# Output of a DFT surrogate for possibly hypothetical materials (not simulated directly)

- Pd4LiSe (space group P-6m2): ML-r²SCAN heat of formation -0.29 eV/atom